Estimates, from a fitted model

# ML-estimated characteristic Debye temperature [kelvin]; ML-estimated formation enthalpy [eV per atom]; ML-estimated bulk modulus B [GPa]
Ru5N0.61B2.39, 460 -0.17 317
Pb0.9Sn0.3Se0.7Te0.1, 160 -0.38 43.9
HgCr0.4Rh1.6S4, 240 -0.55 106
Mn3AlC2, 590 -0.20 146
BiNb, 230 -0.08 92
MgPd1.25Cd0.5Sb0.5, 260 -0.59 93
Mn0.5624Br0.1406Fe0.247Cu0.05, 320 -0.23 75
BaTaAs, 190 -0.77 57